# Neural-network predictions for known or invented materials

* TaHS2 [R3m]: ML-r2SCAN+rVV10 electron DOS mass mde 2.46 mₑ
* Sr5Cr3F19 [P1]: ML-r2SCAN+U electron DOS mass mde 10.1 mₑ